Machine-learning estimates, not calculations

Q: What does ML-predicted r²SCAN+rVV10 give for P-62m TaN(10-10) on Pm-3m HfRu(110)?
A: The work of separation (WoS) is 4.22 J/m².